Surrogate-model predictions for real and hypothetical materials (not simulated directly).

ML-r2SCAN+rVV10 run on cubic RuAl(110)/cubic MgS(100) interface, coincidence cell 2 finished: minimum atom–atom distance between film and substrate = 2.47 Å